We used a machine-learned model to estimate what the named method would give for every value below; these are not calculations or measurements. Some random noise has been added.

Using ML-HSE06, we find that the binding energy (energy released when two neutral defects form a neutral pair) for a complex of a single Pd interstitial and one Ta atom in place of a host Si atom at nearest-neighbour separation in HfSiO4 (I41/amd) is 1.3 eV.
ML-HSE06 | α-quartz SiO2 containing a single vanadium atom replacing Si and the B_i defect as nearest neighbours (remark: all defects neutral) | defect-defect binding energy | about 2.2 eV
The relaxed work of separation (impurity left on the energetically preferred surface) for Ag(111) on B-type pentoxide-type Ta2O5(100) with O at a coverage of 1/3 ML trapped beneath the film (remark: not checked against measurements), according to ML-r2SCAN, is 0.8 J/m².
Our ML-r2SCAN estimate of the relaxed film-substrate work of separation for the interface between Au(001) and ScB2(10-11) (aluminium diboride structure) containing 2.9e14 atoms/cm² of O (remark: not checked against measurements) is 1.2 J/m².
The ML-HSE06 result for the incremental interstitial binding energy of Mo at an interstitial site bound to the dopant-decorated vacancy SV in Ge (remark: all defects neutral) is 2.50 eV.
Applied to the V(110)/PbF2(111) (fluorite structure) interface with Mg impurities at 8.9e14 cm⁻² (remark: this method failed a lab check: a work of adhesion's change between two substrates), ML-r2SCAN+rVV10 gives the film-substrate work of separation (including relaxation, with the impurity remaining on the surface where it is more stable) as 1.7 J/m2.
In the case of zinc-blende ZnS containing the Fe interstitial and the O_i defect as nearest neighbours, the pair binding energy (neutral charge states, negative if unbound) from ML-HSE06 is 2.96 eV.
The sequential binding energy (energy with which the preformed neutral cluster holds one further neutral interstitial) that ML-HSE06 assigns to the Ru_i defect held at a vacancy whose nearest neighbours include two C in Si is 3.64 eV.
Within ML-r2SCAN, the relaxed adhesion energy (work per area to split the interface, minimized over which surface keeps the impurity) for Rh(111) in contact with rutile-type TiO2(110) across an interface containing Cl at an areal density of 2.6 nm^-2 (remark: not checked against measurements) comes to 0.09 J/m2.
